Surrogate-model predictions

With ML-estimated HSE06, we obtain for Br occupying one O site with F on the O sublattice as its nearest neighbour in α-Al2O3 a binding energy evaluated at the valence band's top of -0.41 eV.
With surrogate HSE06, we obtain for a Ca atom occupying a Hf site paired with a K atom occupying a Hf site in monoclinic HfO2 a binding energy for E_F pinned at the conduction band's bottom of -1 eV.
Calculations on Ag on Ga's site next to Ca on Ga's site in wurtzite GaN with surrogate HSE06 yield a binding energy at E_F = the conduction band's bottom of -0.83 eV.
With ML-predicted HSE06, we obtain for one La atom in place of a host Ge atom adjacent to an empty Ge lattice site in alpha-quartz GeO2 a reaction energy gain for La_Ge(+1) + v_Ge(0) → La_Ge–v_Ge(+1) of 3.9 eV.
Calculations on Be on Si's site next to interstitial Ni in 4H-SiC (P63mc) with ML-predicted HSE06 yield a neutral-state association energy of 3.19 eV.
Calculations on Li on the Al sublattice and Ag at a site normally held by Al side by side in wurtzite AlN with estimated HSE06 yield a binding energy when E_F lies at the valence band's top of 0.32 eV.
Calculations on a single Zn atom replacing Zr directly beside a single Ta atom replacing Zr in m-ZrO2 with estimated HSE06 yield a binding energy in the neutral charge state of 3.78 eV.
Calculations on La on In's site next to interstitial Zn in crystalline InGaZnO4, with Ga and Zn ordered in rows with ML-estimated HSE06 yield a binding energy, neutral complex from neutral partners of 0.31 eV.
Calculations on Zn occupying one Y site in the first coordination shell of the O_i defect in cubic Y2O3 (Ia-3) with surrogate HSE06 yield a reaction energy gain for Zn_Y(-1) + O_i(-2) → Zn_Y–O_i(-3) of -0.34 eV.
With surrogate HSE06, we obtain for Ba on the B sublattice with one Si atom in place of a host B atom as its nearest neighbour in cubic BN a binding energy evaluated at the valence band's top of -0.17 eV.
With surrogate HSE06, we obtain for the nearest-neighbour pair of Mg occupying one In site and Hf occupying one In site in zinc-blende InP a binding energy (positive if they attract) (between neutral defects) of 1.64 eV.
Calculations on interstitial Cr next to interstitial F in zinc-blende GaAs with ML-predicted HSE06 yield a binding energy (positive if they attract) (between neutral defects) of 1.55 eV.
With ML-HSE06, we obtain for interstitial N beside Ta replacing a Si atom in diamond cubic Si a complex binding energy, Ta_Si(+1) + N_i(0) → Ta_Si–N_i(+1) of 0.79 eV.
Calculations on Hf on In's site next to interstitial Li in bixbyite In2O3 with ML-HSE06 yield a binding energy (positive if they attract) (between neutral defects) of -0.34 eV.
With ML-estimated HSE06, we obtain for a vacant silicon site next to a chromium atom at an interstitial site in alpha-quartz SiO2 (P3221) a complex binding energy with E_F at the valence band's top of 2.66 eV.
Calculations on the nearest-neighbour pair of one Cl atom in place of a host O atom and the Li_i defect in β-Ga2O3 with surrogate HSE06 yield a Fermi-level-dependent binding energy at the conduction band's bottom of -0.35 eV.